Tl2SnBrF5 (space group I4mm)
functional: ML-r2SCAN+rVV10
density: 6.6 g cm⁻³

tetragonal InTi<sub>10</sub>Ge<sub>2</sub>Sb<sub>3</sub> (space group I-4, no. 82)
functional: ML-r2SCAN meta-GGA
average sound speed v<sub>avg</sub>: 3.5 km s⁻¹

orthorhombic Pt<sub>3</sub>Fe<sub>3</sub>V<sub>2</sub> (space group Pmmm, no. 47)
functional: ML-r2SCAN meta-GGA
min. plasma freq.: 3.6 eV

tetragonal InMgY<sub>2</sub> (space group P4/mmm, no. 123)
functional: ML-r2SCAN meta-GGA
E-modulus: 81 GPa

Mo3Se4S2 (space group P3m1)
functional: ML-r2SCAN+rVV10 and r2SCAN
hole effective mass including the polaron correction: 1.0 m_e

hexagonal YK<sub>3</sub>Si<sub>2</sub>O<sub>7</sub> (space group P6<sub>3</sub>/mcm, no. 193)
functional: ML-r2SCAN shifted to the HSE06 gap
ordinary refractive index at 589 nm: 1.6

monoclinic AlPtSr<sub>2</sub>N (space group P2<sub>1</sub>/m, no. 11)
functional: ML-r2SCAN meta-GGA
absorption cross section per unit volume of a small sphere in water from 400 to 700 nm: 22 μm²/μm³

Ca3Nb4Bi3MoRh2 (space group P1)
functional: ML-r2SCAN meta-GGA
cell volume per atom: 22 Å^3/atom

orthorhombic InZnPt (space group Amm2, no. 38)
functional: ML-r2SCAN meta-GGA
lowest-energy plasmon: 13 eV

monoclinic iridium diphosphide (space group P2<sub>1</sub>/c, no. 14), temp. 300 K
functional: ML-r2SCAN meta-GGA
100 × κ<sub>C</sub>/(κ<sub>P</sub> + κ<sub>C</sub>): 0

Ac2MgN2I2 (space group Pnma)
functional: ML-r2SCAN+rVV10
characteristic Debye temperature Θ: 210 K

monoclinic ClSbTe<sub>2</sub>O<sub>8</sub> (space group P2<sub>1</sub>/c, no. 14)
functional: ML-r2SCAN+rVV10
valence-band density-of-states effective mass: 6 m_e

triclinic C<sub>9</sub>H<sub>8</sub>INO<sub>2</sub> (space group P-1, no. 2)
functional: ML-r2SCAN+rVV10
C33: 25 GPa

tetragonal SnNi<sub>2</sub>Sc<sub>2</sub> (space group P4/mbm, no. 127)
functional: ML-r2SCAN+rVV10
E-modulus: 124 GPa

rhombohedral SnY<sub>3</sub>S<sub>6</sub> (space group R-3, no. 148), temp. 300 K
functional: ML-r2SCAN meta-GGA
thermal diffusivity due to phonons: 1.9 mm²/s

rhombohedral WV<sub>2</sub>Ra<sub>4</sub>O<sub>12</sub> (space group R3m, no. 160)
functional: ML-r2SCAN meta-GGA
effective hole mass parallel to the ab plane: 5 m_e

orthorhombic AlPt<sub>4</sub>Co (space group Cmmm, no. 65)
functional: ML-r2SCAN meta-GGA
min. plasma freq.: 4.2 eV

orthorhombic SnCo<sub>15</sub>Al<sub>9</sub>O<sub>3</sub> (space group Pcca, no. 54)
functional: ML-r2SCAN meta-GGA
R(450 nm): 43 %

cubic Ru<sub>6</sub>BMg<sub>2</sub> (space group Fm-3m, no. 225)
functional: ML-r2SCAN meta-GGA
estimated energy gap including spin-orbit interaction: 0.0 eV

ScGe3 (space group Pm-3m)
functional: ML-r2SCAN meta-GGA
R(450 nm): 73 %

monoclinic SrSn<sub>3</sub>P<sub>4</sub>O<sub>14</sub> (space group P2<sub>1</sub>/c, no. 14)
functional: ML-r2SCAN+U
frequency of the uppermost LO branch as q → 0: 1241 cm^-1

tetragonal Ga<sub>4</sub>PtIr<sub>3</sub>Sr<sub>2</sub> (space group P4/mmm, no. 123)
functional: ML-r2SCAN meta-GGA
total DOS at the Fermi energy: 0.37 per eV per atom

trigonal LaYZrSi<sub>2</sub>Rh<sub>3</sub> (space group P3, no. 143)
functional: ML-r2SCAN meta-GGA
bandwidth of hyperbolic dispersion: 0.00 eV

monoclinic Pt<sub>2</sub>ZrSe<sub>6</sub> (space group C2/m, no. 12)
functional: ML-HSE06 hybrid DFT
estimated minimum direct energy gap: 1.2 eV